Compound & Theory & Remark & Electron barrier from the first layer into the second [eV] \\
\hline
interface of PbHf$_{x}$Ti$_{1-x}$O$_{3}$ (x = 0.5) with Ba$_{x}$Ca$_{1-x}$HfO$_{3}$ (x = 0.5), strained to PbHf$_{0.5}$Ti$_{0.5}$O$_{3}$ (001) & an ML model of a dielectric-dependent hybrid+SOC & this method failed a lab check & 1.51 \\